Estimated by a model fitted to DFT

When TaN(101̄0) [P6̄m2] with a L12 CuAu₃(111) overlayer is calculated with ML-predicted r2SCAN+rVV10, the work of separation (WoS) is 1.2 J/m².
We ran ML-predicted r2SCAN+rVV10 on P42/mnm RuO2(100) on P63/m Nb3Te4(10-10) and found that its work of separation (WoS) is 1.8 J/m².
We ran ML-predicted r2SCAN+rVV10 on rhombohedral RbLuO₂(101̄4) with a fcc Cu(100) overlayer (remark: this method failed a lab check: work of separation) and found that its work of separation (WoS) is 0.8 J/m².
We ran ML-predicted r2SCAN+rVV10 on cubic LaCd(100) with a tetragonal TiSb₂(112) overlayer and found that its work of separation (WoS) is 2.4 J/m².
When monoclinic HfSe₃(001) with a β-NaN₃(011̄2) overlayer is calculated with ML-predicted r2SCAN+rVV10, the work of separation (WoS) is 0.3 J/m².
When bcc Cr(100) with a tetragonal V₅Si₃(100) overlayer is calculated with ML-predicted r2SCAN+rVV10, the work of separation (WoS) is 4 J/m².
We ran ML-predicted r2SCAN+rVV10 on P6/mmm ThIr5(11-21) on P-62m TaN(10-10) and found that its work of separation (WoS) is 4.6 J/m².
We ran ML-predicted r2SCAN+rVV10 on orthorhombic Ru₅Si₃(110) with a cubic MgAu(111) overlayer and found that its work of separation (WoS) is 2.9 J/m².
We ran ML-predicted r2SCAN+rVV10 on tetragonal PbTiO₃(210) with a tetragonal Sn(110) overlayer (remark: this method failed a lab check: work of separation) and found that its work of separation (WoS) is 0.9 J/m².
When Pm-3m TiRe(111) on Pm-3m SrTiO3(110) is calculated with ML-predicted r2SCAN+rVV10 (remark: this method failed a lab check: work of separation), the work of separation (WoS) is 2.1 J/m².
When P-6m2 WC(10-10) on P-3m1 CaMg2As2(10-11) is calculated with ML-predicted r2SCAN+rVV10 (remark: this method failed a lab check: work of separation), the work of separation (WoS) is 1 J/m².
We ran ML-predicted r2SCAN+rVV10 on orthorhombic AgCuS(100) with a cubic CoAl(111) overlayer (remark: this method failed a lab check: work of separation) and found that its work of separation (WoS) is 2.7 J/m².
When orthorhombic CsPbBr₃(010) with an orthorhombic Sb₂Se₃(101) overlayer is calculated with ML-predicted r2SCAN+rVV10, the work of separation (WoS) is 0.2 J/m².
When orthorhombic NiSi(111) with a hexagonal Hf(101̄1) overlayer is calculated with ML-predicted r2SCAN+rVV10, the work of separation (WoS) is 5.1 J/m².
We ran ML-predicted r2SCAN+rVV10 on cubic AuZn(110) with a tetragonal MoSi₂(001) overlayer and found that its work of separation (WoS) is 2.2 J/m².
When I41/amd Mo2N(101) on Pmmn Cu3Sn(021) is calculated with ML-predicted r2SCAN+rVV10, the work of separation (WoS) is 4.1 J/m².